TiTe2/1L ZrS2 contact by ML-r2SCAN+rVV10 with HSE06 band edges (remark: this method failed a lab check) => Schottky barrier Φ_n 0.28 eV
1T-TaS2/1L MoS2 contact by ML-r2SCAN+rVV10 with HSE06 band edges (remark: this method failed a lab check) => Schottky barrier Φ_n 1.06 eV
ZrTe2/1L arsenene contact by ML-r2SCAN+rVV10 with HSE06 band edges (remark: this method failed a lab check) => Schottky barrier Φ_n 1.35 eV
In(101)/1L h-BN contact by ML-r2SCAN+rVV10 with HSE06 band edges (remark: this method failed a lab check) => Schottky barrier Φ_n 2.52 eV
monolayer GaS on graphite by ML-r2SCAN+rVV10 with HSE06 band edges (remark: this method failed a lab check) => Schottky barrier Φ_n 0.99 eV
NbS2/1L PbI2 contact by ML-r2SCAN+rVV10 with HSE06 band edges (remark: this method failed a lab check) => Schottky barrier Φ_n 1.93 eV
Hf(0001)/1L h-BN contact by ML-r2SCAN+rVV10 with HSE06 band edges (remark: this method failed a lab check) => Schottky barrier Φ_n 2.02 eV
Au(111)/1L PdS2 contact by ML-r2SCAN+rVV10 with HSE06 band edges (remark: this method failed a lab check) => Schottky barrier Φ_n 0.59 eV
CoSi2(111)/1L WSSe (S side down) contact by ML-r2SCAN+rVV10 with HSE06 band edges (remark: this method failed a lab check) => Schottky barrier Φ_n 1.10 eV
NiSi2(111)/1L GeS contact by ML-r2SCAN+rVV10 with HSE06 band edges (remark: this method failed a lab check) => Schottky barrier Φ_n 1.12 eV
RuO2(110)/1L SnO contact by ML-r2SCAN+rVV10 with HSE06 band edges (remark: this method failed a lab check) => Schottky barrier Φ_n 2.32 eV
Zn(0001)/1L GaS contact by ML-r2SCAN+rVV10 with HSE06 band edges (remark: this method failed a lab check) => Schottky barrier Φ_n 0.64 eV